RhTiGe6 (C2/m)
functional: ML-r²SCAN+rVV10
plasma frequency: 2.83 eV